Estimated by a model fitted to DFT

{"compound": "P4/mmm TiAl(101) on Pm-3m TaIr3(110)", "method": "ML-predicted r2SCAN+rVV10", "interfacial work of separation [J m-2]": 5.3}
{"compound": "CsCl-type ErMg (110) on hexagonal WN (10-10)", "method": "ML-predicted r2SCAN+rVV10", "interfacial work of separation [J m-2]": 3.3}
{"compound": "tetragonal CuAl2 (101) on tetragonal NbAs (103)", "method": "ML-predicted r2SCAN+rVV10", "interfacial work of separation [J m-2]": 1.9}
{"compound": "tetragonal Sr4As2O (001) on tetragonal ZnSnP2 (100)", "method": "ML-predicted r2SCAN+rVV10", "interfacial work of separation [J m-2]": 0.9}
{"compound": "Ru (0001) coating on TaN-terminated Ta2N (−12−11)", "method": "ML-predicted r2SCAN+rVV10", "remark": "this method has passed no lab check, and failed one on pairs that react", "interfacial work of separation [J m-2]": 5}
{"compound": "cubic Laves phase NdMg2 (100) on tetragonal FePt (001)", "method": "ML-predicted r2SCAN+rVV10", "interfacial work of separation [J m-2]": 3.7}
{"compound": "hexagonal La10Si8O3 (10-10) on orthorhombic Si2N2O (100)", "method": "ML-predicted r2SCAN+rVV10", "remark": "this method failed a lab check: work of separation", "interfacial work of separation [J m-2]": 2.9}
{"compound": "Fm-3m RbI(110) on Im-3 IrAs3(110)", "method": "ML-predicted r2SCAN+rVV10", "interfacial work of separation [J m-2]": 0.5}